crystal	space group	case	method	remark	result
In0.4375Ga0.5625As/ZnS0.4375Se0.1875Te0.375 on In0.6875Ga0.3125P(110)	-	-	ML-HSE06 with spin–orbit coupling	this method failed a lab check	valence band offset of the first layer with respect to the second layer 0.7 eV
Ge$_7$O$_{24}$Pb$_4$Sn	P$\bar{1}$	-	ML-r2SCAN	-	static ε$_r$ 16
Ba4Ge3O10	C2/c	-	ML-r2SCAN	-	estimated E$_{gap}$ 4.3 eV
β-Al0.25In0.5Ga1.25O3/β-Al1.25In0.5Ga0.25O3 on β-Ga2O3(−201)	-	-	an ML model of a dielectric-dependent hybrid with spin–orbit coupling	this method failed a lab check	conduction band offset of the second layer with respect to the first layer 0.7 eV
calcium niobium oxide (CaNb$_6$O$_{16}$)	P1	temperature: 300	ML-r2SCAN	-	mean κ$_{lat}$ at 300 K with no phonon–isotope scattering (r2SCAN phonon BTE) 2.9 W m-1 K-1
scandium gallium nitride (ScGa$_2$N$_3$)	P3m1	(11$\bar{2}$0) face	ML-r2SCAN	-	surface energy σ 1.8 J m-2
NaBa2PuO6	Fm-3m	interstitial O, in the growth that favours it most	ML-r2SCAN with HSE06 band edges	further charges may be stable	energy of defect formation with the Fermi level at the gap centre 2.2 eV
In$_x$Ga$_{1-x}$As (x = 0.4375)/InAs heterojunction, (110) orientation, at the in-plane lattice constant of In$_{0.75}$Ga$_{0.25}$As	-	-	ML-HSE06 with spin–orbit coupling	this method failed a lab check	conduction band offset of the second layer with respect to the first layer 0.0 eV
(10$\bar{1}$1) B$_3$NSc$_3$ surface	R$\bar{3}$m	-	ML-r2SCAN	-	surface energy σ 2.2 J m-2
Au$_3$Mg$_4$Pd$_2$Te$_3$	Pm	-	ML-r2SCAN	-	plasma energy 3.6 eV
amorphous Zr$_{0.46}$Ti$_{0.35}$Y$_{0.19}$O$_{1.905}$	-	-	ML-r2SCAN	a learned potential made the glass	total dielectric constant (electronic + ionic) 24
C$_{14}$H$_{26}$MgO$_6$	C2/m	-	ML-r2SCAN+rVV10	-	hole effective mass m$_h$* 9 m_e